A fitted model's guesses for possibly hypothetical materials (not simulated directly):

Compound, Symmetry, Theory, Workfunction [eV]
Th2Au3Al4Sn2 (170) surface, Cmmm, ML-DFT (r2SCAN), 4.0